Properties predicted by machine learning for real and hypothetical materials.

TaHf3Se2 (space group C2/m) | ML-r2SCAN | imaginary part of the dielectric constant due to interband transitions at 2 eV: 17
AlGa2Fe6BPd6 (space group P21) | ML-r2SCAN | imaginary part of the dielectric constant due to interband transitions at 2 eV: 20
CoPd2ZnIn4 (space group R-3m) | ML-r2SCAN | imaginary part of the dielectric constant due to interband transitions at 2 eV: 22
Ca2Au2Ga (space group C2/m) | ML-r2SCAN | imaginary part of the dielectric constant due to interband transitions at 2 eV: 12
Ti6OsP2 (space group P-62m) | ML-r2SCAN | imaginary part of the dielectric constant due to interband transitions at 2 eV: 24
Ag4MgIr5 (space group P41) | ML-r2SCAN | imaginary part of the dielectric constant due to interband transitions at 2 eV: 24
N3NiPd (space group C2/m) | ML-r2SCAN | imaginary part of the dielectric constant due to interband transitions at 2 eV: 15
SrPdPt5 (space group P4/mmm) | ML-r2SCAN | imaginary part of the dielectric constant due to interband transitions at 2 eV: 20
Ba2B2O (space group C2/m) | ML-r2SCAN+rVV10 | imaginary part of the dielectric constant due to interband transitions at 2 eV: 5.3
Nb2PdSe4S2 (space group C2/m) | ML-r2SCAN+rVV10 | imaginary part of the dielectric constant due to interband transitions at 2 eV: 9
Sr3Ag8Ge (space group Immm) | ML-r2SCAN | imaginary part of the dielectric constant due to interband transitions at 2 eV: 14
PdZn3 (space group Pm-3m) | ML-r2SCAN | imaginary part of the dielectric constant due to interband transitions at 2 eV: 7